Estimates for ideal, clean interfaces

When V2B3(111)/Sb2Te(0001) is calculated with ML-predicted r²SCAN+rVV10, the work of separation is 1.3 J/m².